Formula, Symmetry, Method, Incompressibility [GPa]
triclinic MgP4V6, "P-1, triclinic", ML-r2SCAN+D4, 148
Ba10Zn6Pt3Se13, R-3m, ML-r²SCAN, 47.8
tetragonal GaPt5Sc, "P4/mmm, tetragonal", ML-r²SCAN, 206
tetragonal CsCu4Se3, "P4/mmm, tetragonal", ML-r²SCAN, 43.2